Machine-learning estimates, not calculations

When Ce(111) deposited on Pd-terminated PdCoO$_{2}$(0001) is calculated with ML-r2SCAN+rVV10 (remark: this method has passed no lab check, and failed one on pairs that react), the work of separation is 4.84 J/m².
When Rh(111) grown on K$_{2}$SiF$_{6}$(111) is calculated with ML-r2SCAN+rVV10 (remark: this method failed a lab check: work of separation), the work of separation is 0.3 J/m².
When Hf(0001) deposited on NaF(110) is calculated with ML-r2SCAN+rVV10 (remark: this method failed a lab check: a work of adhesion's change between two substrates), the work of separation is 0.93 J/m².
We ran ML-r2SCAN+rVV10 on P63mc ZnO(10-10) on Cmcm KCuO2(010) and found that its work of separation is 0.43 J/m².
When Na(100) grown on Ba$_{2}$CaWO$_{6}$(110) is calculated with ML-r2SCAN+rVV10 (remark: this method failed a lab check: work of separation), the work of separation is 0.99 J/m².
We ran ML-r2SCAN+rVV10 on P63/mmc Ti2GaC(0001) on I-42d CuBSe2(101) (remark: this method failed a lab check: work of separation) and found that its work of separation is 2.98 J/m².
We ran ML-r2SCAN+rVV10 on YIr$_{2}$(111) grown on Ti$_{3}$O(0001) and found that its work of separation is 4.38 J/m².
We ran ML-r2SCAN+rVV10 on Mo(110) grown on Nb$_{3}$Sn(110) and found that its work of separation is 5.08 J/m².
When SrAg$_{5}$(0001) grown on Ti$_{5}$Te$_{4}$(100) is calculated with ML-r2SCAN+rVV10, the work of separation is 0.82 J/m².
We ran ML-r2SCAN+rVV10 on SrTl(100) grown on Ir$_{3}$Ge$_{7}$(100) and found that its work of separation is 2.17 J/m².
We ran ML-r2SCAN+rVV10 on P-3m1 CaZn2P2(0001) on P-421m BaS3(101) and found that its work of separation is 0.51 J/m².
When ZrSi$_{2}$(001) grown on HoRh(100) is calculated with ML-r2SCAN+rVV10, the work of separation is 4.13 J/m².
We ran ML-r2SCAN+rVV10 on Ti$_{3}$SiC$_{2}$(0001) grown on Ti$_{3}$O(0001) and found that its work of separation is 5.65 J/m².
We ran ML-r2SCAN+rVV10 on tetragonal YSi$_{2}$(001) grown on Pa(110) and found that its work of separation is 3.03 J/m².
We ran ML-r2SCAN+rVV10 on P21/m ZrTe3(001) on Pnma ZrPtGe(100) and found that its work of separation is 2.19 J/m².
When VN(100) grown on SrAl$_{4}$O$_{7}$(001) is calculated with ML-r2SCAN+rVV10 (remark: this method failed a lab check: work of separation), the work of separation is 1.46 J/m².
When ScGe(001) grown on V(111) is calculated with ML-r2SCAN+rVV10, the work of separation is 3.5 J/m².
We ran ML-r2SCAN+rVV10 on Au(111) grown on Zr$_{3}$GeO$_{8}$(101) (remark: this method failed a lab check: work of separation) and found that its work of separation is 0.95 J/m².
When P213 RhSi(110) on P42/m PdS(101) is calculated with ML-r2SCAN+rVV10 (remark: this method failed a lab check: work of separation), the work of separation is 1.9 J/m².
We ran ML-r2SCAN+rVV10 on GaSb(100) grown on cubic ZrO$_{2}$(111) and found that its work of separation is 0.66 J/m².
When Nb$_{3}$Pt(110) grown on Lu$_{2}$WO$_{6}$(101) is calculated with ML-r2SCAN+rVV10 (remark: this method failed a lab check: work of separation), the work of separation is 2.78 J/m².
When Co$_{2}$Al$_{9}$(001) grown on YMg(100) is calculated with ML-r2SCAN+rVV10, the work of separation is 2.76 J/m².
We ran ML-r2SCAN+rVV10 on Nb$_{5}$Si$_{3}$(101) grown on LaInO$_{3}$(110) (remark: this method failed a lab check: work of separation) and found that its work of separation is 2.74 J/m².
When CaMoO$_{4}$(001) grown on ZnGa$_{2}$S$_{4}$(100) is calculated with ML-r2SCAN+rVV10, the work of separation is 0.33 J/m².